## ErReB4 in Cmmm, (110) surface
ML-r2SCAN results
workfunction: 4.00 eV

## Tl(0001)/YAlO3(010) interface
ML-r²SCAN+rVV10 results
remark: this method failed a lab check
reversible work per unit area to separate the interface into two free surfaces: 1.22 J m⁻²

## Cu7MgF12 in R-3
ML-r2SCAN results
shear modulus of elasticity: 15.8 GPa

## melt-quenched amorphous As21Se68Te11
ML-r²SCAN+D3 results
remark: a learned potential made the glass
predicted band gap excluding tail states: 1.42 eV

## RaSrInGaSiS7 in Cmc21, S vacancy
ML-HSE06 results
remark: further charges may be stable
(1+/0) donor level above the valence band: 1.74 eV

## monoclinic barium zirconium sulfide in Cc, at 300 K
ML-r2SCAN results
lattice thermal conductivity without isotope scattering: 0.95 W m⁻¹ K⁻¹

## YInS3 in R3m, temperature: 300
ML-r²SCAN+rVV10 results
direction-averaged phonon thermal conductivity of the isotopically pure crystal at room temperature from the Boltzmann transport equation with r2SCAN: 9.3 W m⁻¹ K⁻¹

## melt-quenched amorphous Si₀.₆₂Sr₀.₂₆Ta₀.₁₂OxNy (N/(N+O) = 0.14)
an ML model of a learned potential results
specific mass: 3.72 g/cm^3

## orthorhombic Ni2GaBi3 in C2221
ML-PBEsol results
bulk modulus K: 84 GPa

## Pm-3m Ti3AlN(110) on Pnma GeS(001)
ML-r²SCAN+rVV10 with HSE06 band edges results
remark: this method failed a lab check
electron barrier height: 1.04 eV

## melt-quenched amorphous Ba30Sb13Te43S14
ML-r²SCAN+rVV10 results
remark: a learned potential made the glass
gravimetric density: 5.27 g/cm^3

## tetragonal RaCaTiGeO6 in P4/mmm, Vac_O^0, O-rich
ML-r2SCAN results
formation energy E_f: 4.44 eV

## 4H-SiC–DyN0.14O1.29 interface
ML-r²SCAN with hybrid band edges results
remark: a learned potential made the glass; this method failed a lab check; 4f levels left out
conduction band offset (Dy1O1.29N0.14 relative to 4H-SiC): -0.18 eV

## P63mc InN(10-10) on R-3m YOF(01-12), fit 2
ML-r²SCAN+rVV10 with HSE06 band edges results
VBO (InN relative to YOF): 2.22 eV

## cubic RbF(100) on an orthorhombic LaYO3(001) substrate
ML-r²SCAN+rVV10 results
remark: this method failed a lab check
work per unit area to separate the interface into two free surfaces: 0.56 J m⁻²

## melt-quenched amorphous 24.8Al2O3–24B2O3–40SiO2–11.2K2O (mol%)
ML-r²SCAN+rVV10 results
remark: a learned potential made the glass
formation energy per atom (E_form): -2.86 eV/atom

## amorphous SiO2/HfO2 stack with an oxide layer whose cations are 50% indium and 50% tantalum
ML-r2SCAN results
remark: a learned potential made the glass; this method failed a lab check; the HfO2 is largely crystalline
threshold voltage shift ΔVth: -0.124 V

## YNbO4 in I41/a, W on Nb's site
ML-DD-RSH-CAM results
remark: further charges may be stable
(0/1-) acceptor level above the valence band: 5.90 eV

## rhombohedral CrGa4 in R32
ML-r2SCAN results
plasma frequency ωp: 2.08 eV

## monoclinic Pb2CdWO6 in P21/c
ML-r2SCAN results
electron effective mass m*: 1.54 m_0

## triclinic Y2Pt3Si in P-1, (1 0 0) surface
ML-r2SCAN results
γ_surf: 1.36 J m⁻²

## melt-quenched amorphous Al21Ge15Te64
an ML model of a learned potential results
specific mass: 4.93 g/cm^3

## β-In0.5Al0.5GaO3/β-Ga2O3 interface grown on β-Al0.5In0.5GaO3(010)
an ML model of a dielectric-dependent hybrid + spin-orbit coupling results
remark: this method failed a lab check
CBO (β-Ga2O3 relative to β-Al0.5In0.5GaO3): -0.01 eV

## monoclinic SnSbTeSe2 in P21/m
ML-HSE06 results
predicted band gap Eg: 0.00 eV